ML-HSE06+D3 predicts that Cs$_2$NaGaAs$_2$ (cesium sodium gallium arsenide) (Ibam) has an enthalpy of formation of -0.64 eV/atom.
ML-r2SCAN meta-GGA predicts that Sr$_4$N$_2$HI (R$\bar{3}$m) (remark: without LO-TO splitting) has a maximum zone-center phonon frequency (no LO-TO splitting) of 705 cm-1.
ML-RPBE gives the (20$\bar{2}$1) facet of Ta-Mn-Al compound Ta$_2$MnAl$_3$ (P6$_3$/mmc) an adsorption energy of COOH calculated with the RPBE functional of -1.59 eV.
ML-HSE06 with spin–orbit coupling predicts that In0.125Al0.3125Ga0.5625As/Hg0.0625Zn0.75Cd0.1875S0.25Se0.75 on Si(001) (remark: this method failed a lab check) has a CBO (second layer − the first layer) of -0.36 eV.
ML-r2SCAN meta-GGA predicts that Ba3MgO (Pm-3m) has a bulk resistivity at room temperature of 55 uOhm cm.
ML-r2SCAN meta-GGA gives the (20-1) surface of HfTi4Ta (C2/m) a surface energy γ of 2.04 J/m².
ML-revTPSS predicts that Ni$_2$CrB$_6$ (nickel chromium boride) (P6/mmm) has an enthalpy of formation of -0.20 eV/atom.
ML-r2SCAN+rVV10 with HSE06 band edges gives cubic CdTe(100) grown on PbFCl-type NdOCl(001) (remark: 4f levels left out) a VBO (film − the substrate) of 2.91 eV.
ML-RPBE gives the (11$\bar{2}$2) facet of Nb$_3$Ta$_6$C$_8$ (niobium tantalum carbide) (P$\bar{3}$1m) a DFT-RPBE adsorption energy E$_{ads}$ of C of 1.74 eV.
ML-r2SCAN+rVV10 with HSE06 band edges predicts that rhombohedral RbSmO$_2$(0001) grown on tetragonal InPS$_4$(100) (remark: 4f levels left out) has a VBO (film − the substrate) of 2.08 eV.
ML-r2SCAN meta-GGA gives Ta24BeCu7 (Pmmn) a bulk modulus K of 198 GPa.
ML-r2SCAN+rVV10 gives the Rb-Ag-Zn-Ga compound RbAg$_2$ZnGa$_2$ (P4/m) an enthalpy of formation of -0.04 eV/atom.
ML-r2SCAN+U predicts that Cu$_2$Mn$_3$W(VO$_4$)$_6$ (P$\bar{1}$) has a m$_h$ of 9.2 m₀.
ML-r2SCAN meta-GGA gives Na3Sc3RhO8 (R-3m) an electron effective mass m* of 4.4 m₀.
ML-HSE06 hybrid DFT gives Rb$_6$Cu$_2$Ni$_4$Sn$_3$Te$_{12}$ (P2$_1$/m) an estimated bandgap energy of 1.00 eV.
ML-r2SCAN meta-GGA gives PrGaO$_3$ (praseodymium gallium oxide) (Cmc2$_1$) an ion-clamped dielectric constant (r²SCAN) of 4.09.
ML-r2SCAN meta-GGA predicts that the (001) surface of YThSb2 (P21/m) has a surface energy γ of 0.82 J/m².
ML-r2SCAN meta-GGA gives Ba$_2$Nb$_4$O$_6$F (I4/mmm) a bulk modulus K of 154 GPa.
ML-r2SCAN with HSE06 band edges gives the ZrSi$_2$–ZnO(10$\bar{1}$0) interface (remark: this method failed a lab check) an n-type SBH of -0.27 eV.
ML-r2SCAN meta-GGA predicts that the (110) surface of KCuHfSe3 (Pnma) has a surface energy γ of 0.38 J/m².
ML-r2SCAN meta-GGA gives amorphous zirconium silicon oxide (Si/(Zr+Si) = 0.15) (remark: a learned potential made the glass) an ε$_s$ of 20.2.
ML-r2SCAN meta-GGA predicts that the (100) surface of Ta2O5 (C2/m) has a surface energy γ of 0.85 J/m².
ML-r2SCAN meta-GGA gives Lu3Si on amorphous SiO2 (remark: a learned potential made the glass; this method failed a lab check) an effective metal work function of 3.34 eV.
ML-r2SCAN with hybrid band edges gives a-Hf$_{0.8}$Y$_{0.2}$O$_{1.9}$ on a ML WSe$_2$ substrate (remark: a learned potential made the glass; this method failed a lab check) a conduction-edge offset (insulator relative to the semiconductor) of 1.81 eV.